Estimates from a network trained on simulations for materials that may not exist

1. tetragonal Dy2O2Te(103)/monoclinic Ga2O3(100) interface: ML-r²SCAN+rVV10 (remark: this method failed a lab check) interface separation energy 1.07 J/m²
2. Fm-3m CeO2(111) on Fm-3m CsH(100): ML-r²SCAN+rVV10 (remark: this method failed a lab check) interface separation energy 0.39 J/m²